## Fm-3m SrS(100) on Pm-3m CsPbCl3(100)
ML-r2SCAN+rVV10 with HSE06 band edges results
valence band offset ΔE_v (positive if lower in CsPbCl3): -0.58 eV